According to ML-r2SCAN+rVV10, the (111) surface of Ba2Cd3As2P5 [Cm] has an ionisation energy of 3.82 eV.
At the ML-DFT-r2SCAN level, the (11-2) surface of V2Mo6W9O50 [C2/c] shows an ionisation energy of 8.25 eV.
At the ML-DFT-r2SCAN level, the GaAlS3(110) surface [No. 9] shows an ionisation energy of 6.49 eV.
At the ML-r2SCAN+rVV10 level, the (104) surface of AlAsS3 [P4/nmm] shows an ionisation energy of 5.77 eV.
According to ML-DFT-r2SCAN, the SrTcO3(10-12) surface [No. 194] has an ionisation energy of 4.26 eV.
According to ML-DFT-r2SCAN, the Pt2Ga2O7(110) surface [No. 10] has an ionisation energy of 6.71 eV.
At the ML-DFT-r2SCAN level, the ZnCuGeBO4(102) surface [No. 2] shows an ionisation energy of 4.90 eV.
At the ML-DFT-r2SCAN level, the PrNdF6(11-1) surface [No. 5] (remark: 4f levels left out) shows an ionisation energy of 8.93 eV.
At the ML-r2SCAN+rVV10 level, the SrGa2Te4(100) surface [No. 125] shows an ionisation energy of 5.69 eV.
At the ML-r2SCAN+U level, the titania(101) surface [No. 136] shows an ionisation energy of 7.31 eV.
At the ML-DFT-r2SCAN level, the zinc selenite(11-20) surface [No. 148] shows an ionisation energy of 6.90 eV.
At the ML-DFT-r2SCAN level, the Cu2ZnBTe3Br(120) surface [No. 31] shows an ionisation energy of 4.94 eV.
At the ML-r2SCAN+rVV10 level, the Ag2SiTe2Se(11-2) surface [No. 9] shows an ionisation energy of 5.35 eV.
According to ML-DFT-r2SCAN, the Pb3NdAlTi3O12(02-21) surface [No. 161] (remark: 4f levels left out) has an ionisation energy of 5.90 eV.
At the ML-DFT-r2SCAN level, the (100) surface of Ag2RuO3 [Cm] shows an ionisation energy of 5.04 eV.
At the ML-DFT-r2SCAN level, the (101) surface of AgBiOTe [P4/nmm] shows an ionisation energy of 4.35 eV.